Q: What does ML-r2SCAN give for the (111) surface of ScGa3 (Pm-3m)?
A: The work function is 4.26 eV.

Q: What does ML-r2SCAN give for a TaNbNi(310) slab (Ima2)?
A: The work function is 4.17 eV.

Q: What does ML-r2SCAN give for a HoYRu2B4(10-10) slab (P-3c1)?
A: The work function is 2.97 eV.

Q: What does ML-r2SCAN+rVV10 give for the (101) surface of Sr7LaPt2 (C2)?
A: The work function is 2.70 eV.